Within ML-r2SCAN with HSE06's shift, 71.9MgO-19.8B2O3-8.4GeO2 glass (mol%) (remark: a learned potential made the glass; this method failed a lab check) is found to have an estimated optical band gap (Tauc) of 5.19 eV.
62.8TiO2-32.5SiO2-4.7Ta2O5 glass (mol%) was studied in ML-r2SCAN with HSE06's shift (remark: a learned potential made the glass; this method failed a lab check), where its estimated optical band gap (Tauc) equals 4.31 eV.
Within ML-r2SCAN with HSE06's shift, As29Ge23Se35S13 glass (remark: a learned potential made the glass; this method failed a lab check) is found to have an estimated optical band gap (Tauc) of 1.37 eV.
Ge44As21Ag4S31 glass was studied in ML-r2SCAN with HSE06's shift (remark: a learned potential made the glass; this method failed a lab check), where its estimated optical band gap (Tauc) equals 0.59 eV.
81HfO2-14.3Nb2O5-4.8Y2O3 glass (mol%) was studied in ML-r2SCAN with HSE06's shift (remark: a learned potential made the glass; this method failed a lab check), where its estimated optical band gap (Tauc) equals 4.40 eV.
Within ML-r2SCAN with HSE06's shift, amorphous As56P36K8 oxide (remark: a learned potential made the glass; this method failed a lab check) is found to have an estimated optical band gap (Tauc) of 4.89 eV.
Within ML-r2SCAN with HSE06's shift, amorphous Y39Si32Hf20Ti9 oxide (remark: a learned potential made the glass; this method failed a lab check) is found to have an estimated optical band gap (Tauc) of 4.61 eV.
87TiO2-13MgO glass (mol%) was studied in ML-r2SCAN with HSE06's shift (remark: a learned potential made the glass; this method failed a lab check), where its estimated optical band gap (Tauc) equals 4.06 eV.
amorphous Si82Cu18 oxynitride with 59% N was studied in ML-r2SCAN with HSE06's shift (remark: a learned potential made the glass; this method failed a lab check), where its estimated optical band gap (Tauc) equals 4.06 eV.
Within ML-r2SCAN with HSE06's shift, 79.1HfO2-9.9Al2O3-11ZrO2 glass (mol%) (remark: a learned potential made the glass; this method failed a lab check) is found to have an estimated optical band gap (Tauc) of 5.45 eV.
87.6MgO-8.4Al2O3-3.9La2O3 glass (mol%) was studied in ML-r2SCAN with HSE06's shift (remark: a learned potential made the glass; this method failed a lab check), where its estimated optical band gap (Tauc) equals 4.85 eV.
Within ML-r2SCAN with HSE06's shift, 69Ta2O5-31Y2O3 glass (mol%) (remark: a learned potential made the glass; this method failed a lab check) is found to have an estimated optical band gap (Tauc) of 4.83 eV.
Within ML-r2SCAN with HSE06's shift, 66.3SiO2-25GeO2-8.7Na2O glass (mol%) (remark: a learned potential made the glass; this method failed a lab check) is found to have an estimated optical band gap (Tauc) of 5.52 eV.
Within ML-r2SCAN with HSE06's shift, 83TiO2-11PbO-6WO3 glass (mol%) (remark: a learned potential made the glass; this method failed a lab check) is found to have an estimated optical band gap (Tauc) of 3.82 eV.
Within ML-r2SCAN with HSE06's shift, Al0.44B0.25Mg0.21Si0.1O1.319N0.084 glass (remark: a learned potential made the glass; this method failed a lab check) is found to have an estimated optical band gap (Tauc) of 5.76 eV.
Within ML-r2SCAN with HSE06's shift, 53.9HfO2-22.4Nb2O5-9.2Y2O3-14.5ZrO2 glass (mol%) (remark: a learned potential made the glass; this method failed a lab check) is found to have an estimated optical band gap (Tauc) of 4.41 eV.